Formula; Symmetry; Theory; Unscreened plasma energy of free electrons [eV]
Rh2GeP; #11; ML-DFT-r2SCAN; 3.5
RbLa4GeO; #63; ML-DFT-r2SCAN; 2.1
ZnAu2Cu2; #15; ML-DFT-r2SCAN; 7.6
AlGaNiFe; #216; ML-DFT-r2SCAN; 3.3
GaCuSi2Pt12; #10; ML-DFT-r2SCAN; 4.0
AgY2ScN; #123; ML-DFT-r2SCAN; 2.8
Zr2TiZnC; P4/mmm; ML-DFT-r2SCAN; 2.4
Ni11Y4Ge6; #8; ML-DFT-r2SCAN; 2.3
SnPt6Ba2Te; #166; ML-DFT-r2SCAN; 3.3
Au2Pd3In4La9; #115; ML-DFT-r2SCAN; 2.1
Pt6Ni2Tc6Ga12Ti9; #38; ML-DFT-r2SCAN; 1.8
Ba2PtAuHf4; Amm2; ML-DFT-r2SCAN; 2.6
La3SiZn; #127; ML-r²SCAN+rVV10; 2.3
CaCu5-type Ni5Y; -; ML-DFT-r2SCAN; 4.5
CaSc2Ir15Au6; P4/n; ML-DFT-r2SCAN; 3.5
Zn3MnZr4; #123; ML-DFT-r2SCAN; 3.0
Dy2Ge5As3; #72; ML-DFT-r2SCAN; 3.3
Ga4CoCa; #63; ML-DFT-r2SCAN; 4.6
Al5MgPt6; #65; ML-DFT-r2SCAN; 7.1
InPtAl3; #59; ML-DFT-r2SCAN; 5.8
Au2Ga5; I4/mmm; ML-DFT-r2SCAN; 6.8
AlIr4Lu3; #47; ML-DFT-r2SCAN; 2.7
InMg2La2; #15; ML-DFT-r2SCAN; 2.3
Rh24ThCa7N8; #221; ML-DFT-r2SCAN; 4.0
RhPd3Pt2; P4/mmm; ML-DFT-r2SCAN; 6.6
TiPt4La2Sb3; #115; ML-DFT-r2SCAN; 2.5
Y4Tb7Ca3; #142; ML-DFT-r2SCAN; 1.8
AlNi6Ga; Fm-3m; ML-DFT-r2SCAN; 4.1
Fe8TaHf3; #191; ML-DFT-r2SCAN; 3.1
Zn9Cu5Ni6Sb3; P-31m; ML-DFT-r2SCAN; 4.9
ZrAg; Pm-3m; ML-DFT-r2SCAN; 4.7
Co3Ni2Pt2; C2/m; ML-DFT-r2SCAN; 5.4